Surrogate-model predictions

tetragonal MoO2(100)/hexagonal Sc5Si3(10-10) by estimated r2SCAN+rVV10 => work of interfacial separation 3.26 J/m2
rhombohedral Pt3Te4(0001)/hexagonal NiSb(10-10) by estimated r2SCAN+rVV10 => work of interfacial separation 0.55 J/m2